Estimated by a model fitted to DFT

crystal; symmetry; case; functional; remark; result
2H-tungsten(IV) sulfide; -; defect pair of a titanium substitutional on tungsten and a phosphorus substitutional on tungsten (TiW–PW); ML-estimated HSE06 hybrid DFT; shallow levels aren't counted; ε(0/1-) − Ev 0.08 eV
hafnium(IV) silicate; I41/amd; defect pair of a cadmium substitutional on silicon and an aluminum substitutional on silicon (CdSi–AlSi); ML-HSE06 hybrid DFT; -; pairing energy for Al_Si⁰ + Cd_Si⁰ ⇌ (Al_Si-Cd_Si)⁰ (positive if bound) 0.65 eV
diamond-cubic germanium; -; vacancy-assisted diffusion of substitutional niobium on germanium sites, q = -2; surrogate HSE06 hybrid DFT; -; migration barrier 1.51 eV
beta-trisilicon tetranitride; -; defect pair of a tantalum substitutional on silicon and a scandium substitutional on silicon (TaSi–ScSi); estimated HSE06 hybrid DFT; shallow levels aren't counted; ε(1+/0) − Ev 0.12 eV
w-aluminium nitride; -; defect pair of an aluminum self-interstitial and an arsenic substitutional on aluminum (Al_i–As_Al); surrogate HSE06 hybrid DFT; shallow levels aren't counted; ε(2+/1+) − Ev 2.9 eV
rutile (titanium(IV) oxide); -; defect pair of a tantalum substitutional on titanium and a niobium substitutional on titanium (TaTi–NbTi); surrogate HSE06 hybrid DFT; shallow levels aren't counted; ε(2+/1+) − Ev 3.13 eV
rutile germanium(IV) oxide; -; defect pair of a potassium interstitial defect and a beryllium substitutional on germanium (K_i–Be_Ge); ML-HSE06 hybrid DFT; -; pairing energy for Be_Ge¹⁻ + K_i¹⁺ ⇌ (Be_Ge-K_i)⁰ (positive if bound) 1.18 eV
zinc-blende gallium(III) antimonide; -; diffusion of interstitial selenium, q = +2; ML-estimated r2SCAN meta-GGA; -; migration barrier 1.03 eV
hafnium zirconate; Pc; defect pair of a tungsten substitutional on hafnium and a scandium substitutional on hafnium (WHf–ScHf), alloy with ordered site occupancy; estimated HSE06 hybrid DFT; shallow levels aren't counted; ε(2+/1+) − Ev 0.42 eV
wurtzite gallium mononitride; -; defect pair of a beryllium interstitial defect and an antimony substitutional on gallium (Be_i–Sb_Ga); estimated HSE06 hybrid DFT; -; pairing energy for neutral pair from neutral constituents (positive if bound) -0.16 eV
monoclinic gallium sesquioxide; -; defect pair of a manganese substitutional on gallium and a carbon substitutional on oxygen (MnGa–CO); ML-HSE06 hybrid DFT; shallow levels aren't counted; ε(4+/3+) − Ev 1.64 eV
theta-aluminum(III) oxide; -; defect pair of a hydrogen interstitial defect and an iron interstitial defect (H_i–Fe_i); surrogate HSE06 hybrid DFT; -; pairing energy for Fe_i⁰ + H_i¹⁻ ⇌ (Fe_i-H_i)¹⁻ (positive if bound) 0.33 eV
zinc-blende SiGe; -; defect pair of a fluorine substitutional on silicon and an aluminum substitutional on germanium (FSi–AlGe), alloy with ordered site occupancy; ML-HSE06 hybrid DFT; shallow levels aren't counted; ε(1-/2-) − Ev 1.07 eV
diamond-cubic elemental silicon; -; vacancy-assisted diffusion of substitutional antimony on silicon sites, q = 0; estimated r2SCAN meta-GGA; -; migration barrier 1.29 eV
monoclinic hafnium(IV) oxide; -; defect pair of a copper interstitial defect and a selenium substitutional on oxygen (Cu_i–Se_O); ML-estimated HSE06 hybrid DFT; -; pairing energy for n-type limit, EF = Ec (positive if bound) 0.86 eV
hexagonal boron nitride; -; defect pair of a scandium substitutional on boron and a carbon substitutional on boron (ScB–CB); estimated HSE06 hybrid DFT; -; pairing energy for neutral pair from neutral constituents (positive if bound) 0.72 eV
α-quartz silicon(IV) oxide; -; defect pair of a chromium interstitial defect and a zirconium substitutional on silicon (Cr_i–Zr_Si); ML-HSE06 hybrid DFT; -; pairing energy for Zr_Si⁰ + Cr_i²⁺ ⇌ (Zr_Si-Cr_i)²⁺ (positive if bound) 0.41 eV
zinc-blende boron monoarsenide; -; diffusion of interstitial molybdenum, q = +2; ML-HSE06 hybrid DFT; -; migration barrier 2.57 eV
CuAu-type InGaAs2; -; defect pair of a titanium substitutional on indium and a tellurium substitutional on arsenic (TiIn–TeAs), alloy with ordered site occupancy; ML-predicted HSE06 hybrid DFT; -; pairing energy for Te_As¹⁺ + Ti_In¹⁺ ⇌ (Te_As-Ti_In)²⁺ (positive if bound) -0.37 eV
hexagonal lanthanum sesquioxide; -; defect pair of an iron interstitial defect and a carbon substitutional on lanthanum (Fe_i–C_La); ML-HSE06 hybrid DFT; -; pairing energy for C_La¹⁺ + Fe_i⁰ ⇌ (C_La-Fe_i)¹⁺ (positive if bound) 1.6 eV
4H-SiC; P63mc; Al on C's site next to Pt on Si's site; ML-estimated HSE06 hybrid DFT; shallow levels aren't counted; ε(1-/2-) − Ev 2.36 eV
Cu2O; Pn-3m; Hf on Cu's site next to Ta on Cu's site; ML-predicted HSE06 hybrid DFT; -; pairing energy for neutral pair from neutral constituents (positive if bound) 0.37 eV
InP; F-43m; Ge migration by the interstitial mechanism, zinc-blende, charge 0; ML-r2SCAN meta-GGA; -; migration barrier 0.82 eV
rhombohedral LaAlO3; R-3c; O on La's site next to interstitial C; ML-HSE06 hybrid DFT; -; pairing energy for O_La³⁻ + C_i²⁻ ⇌ (O_La-C_i)⁵⁻ (positive if bound) 1.98 eV